Surrogate-model predictions for known or invented materials (not simulated directly)

With ML-r2SCAN and HSE06, we obtain for Ni7Cu8Li2Na14F47 in C2/m a high-frequency relative permittivity of 2.2.